Surrogate-model predictions

1. Ge-I, Al_Ge substitutional defect directly beside an extra Ni atom between lattice sites: estimated HSE06 (remark: shallow levels aren't counted) 0/-1 level relative to the VBM 0.29 eV
2. bulk 2H-WSe2, Se vacancy beside a Si_Se substitution: estimated HSE06 (remark: shallow levels aren't counted) energy of the 0/-1 transition above the valence band top 0.7 eV